tetragonal Na2ZnSnTe4 (space group I-42m)
functional: ML-DFT (r2SCAN)
compression modulus: 22 GPa